ML-r²SCAN predicts that triclinic Mg2HoLa3Ca2O10 (space group P-1, no. 2) has an average lattice thermal conductivity κL at 300 K without isotope scattering (Boltzmann transport equation, r2SCAN) of 2.35 W/mK. ML-r2SCAN+U predicts that monoclinic CuGe2O5 (space group P2_1/m, no. 11) (at T = 300 K) has an isotopically pure lattice thermal conductivity of 6.8 W/mK. ML-r2SCAN+rVV10 predicts that triclinic S2F (space group P1, no. 1) (at T = 300 K) has an isotopically pure lattice thermal conductivity of 0.98 W/mK. ML-r²SCAN predicts that cubic Y2Po2O7 (space group Fd-3m, no. 227) (at T = 300 K) has an isotopically pure lattice thermal conductivity of 2.20 W/mK. ML-r²SCAN gives K3TbF6 (space group P21/c) (at 300 K) an isotopically pure lattice thermal conductivity of 0.73 W/mK. ML-r2SCAN+rVV10 gives monoclinic ZrPbSe3 (space group C2, no. 5) (temperature: 300) an average lattice thermal conductivity κL at 300 K without isotope scattering (Boltzmann transport equation, r2SCAN) of 0.82 W/mK. ML-r2SCAN+rVV10 predicts that Sn2TeSe (space group P21/m) (temperature: 300) has an average lattice thermal conductivity κL at 300 K without isotope scattering (Boltzmann transport equation, r2SCAN) of 1.14 W/mK. ML-r2SCAN+rVV10 gives SrLaAgSe3 (space group Pnma) (at 300 K) an isotopically pure lattice thermal conductivity of 1.19 W/mK. ML-r²SCAN gives rhombohedral In2TlLiSe4 (space group R-3m, no. 166) an average lattice thermal conductivity κL at 300 K without isotope scattering (Boltzmann transport equation, r2SCAN) of 0.96 W/mK. ML-r2SCAN+U predicts that rhombohedral ZrPb2MnO6 (space group R3, no. 146) (at T = 300 K) has an isotopically pure lattice thermal conductivity of 1.87 W/mK. ML-r²SCAN predicts that YMgPO2N2 (space group Pnma) has an average lattice thermal conductivity κL at 300 K without isotope scattering (Boltzmann transport equation, r2SCAN) of 7.6 W/mK. ML-r²SCAN gives monoclinic SnSr3Br2 (space group C2/m, no. 12) (temperature: 300) an average lattice thermal conductivity κL at 300 K without isotope scattering (Boltzmann transport equation, r2SCAN) of 0.60 W/mK. ML-r²SCAN predicts that PrN5 (space group P21/m) (at 300 K) has an isotopically pure lattice thermal conductivity of 2.44 W/mK. ML-r²SCAN gives trigonal ZnSiTeO6 (space group P312, no. 149) (temperature: 300) an average lattice thermal conductivity κL at 300 K without isotope scattering (Boltzmann transport equation, r2SCAN) of 9.1 W/mK. ML-r2SCAN+rVV10 gives orthorhombic Ga2Cd5Sb2S5 (space group Imm2, no. 44) (at T = 300 K) an isotopically pure lattice thermal conductivity of 4.4 W/mK. ML-r²SCAN gives monoclinic Y4U2Te12Pb3 (space group C2, no. 5) (at T = 300 K) an isotopically pure lattice thermal conductivity of 0.67 W/mK.